Estimated by a model fitted to DFT

Task: estimate the ML-r2SCAN+rVV10 result for P6/mmm TiB2(0001) on I4/mcm CoSn2(100).
Answer: work per unit area to separate the interface into two free surfaces 3.08 J m-2

Task: estimate the ML-r2SCAN+rVV10 result for Pm-3m BaNbO3(110) on R-3c Al2O3(0001) (remark: this method failed a lab check: work of separation).
Answer: work per unit area to separate the interface into two free surfaces 1.91 J m-2

Task: estimate the ML-r2SCAN+rVV10 result for an α-Ta(100)/cubic TaN(100) stack.
Answer: work per unit area to separate the interface into two free surfaces 2.9 J m-2

Task: estimate the ML-r2SCAN+rVV10 result for Co(0001) on Ti-ended Ti3SiC2(0001) (312 MAX structure) (remark: this method has passed no lab check, and failed one on pairs that react).
Answer: reversible work per unit area to separate the interface into two free surfaces 4.85 J m-2